Predictions of a model fitted to DFT for real and hypothetical materials.

Within ML-r²SCAN shifted to the HSE06 gap, tetragonal Hf3GeSi2O12 (#88) is found to have an index of refraction at 589 nm of 1.98.

Within ML-r²SCAN+rVV10 shifted to the HSE06 gap, rhombohedral Cd3Al3As5 (#167) is found to have an index of refraction at 589 nm of 3.86.

Within ML-r²SCAN shifted to the HSE06 gap, monoclinic Rb3BaSc(P2O7)2 (#4) is found to have an index of refraction at 589 nm of 1.59.

Within ML-r²SCAN+U shifted to the HSE06 gap, Li4La3Ga3Ni11O28 (Amm2) is found to have an index of refraction at 589 nm of 2.78.

cubic praseodymium zirconate (#227) was studied in ML-r²SCAN shifted to the HSE06 gap, where its index of refraction at 589 nm equals 2.09.

Within ML-r²SCAN shifted to the HSE06 gap, Ba3Ca2MgF12 (Pbca) is found to have an index of refraction at 589 nm of 1.50.

Within ML-r²SCAN shifted to the HSE06 gap + spin-orbit coupling, β-potassium bismuth sulfide is found to have an index of refraction at 589 nm of 3.46.

Within ML-r²SCAN shifted to the HSE06 gap + spin-orbit coupling, Li4Ca4Si2I2O17 (P21) is found to have an index of refraction at 589 nm of 1.76.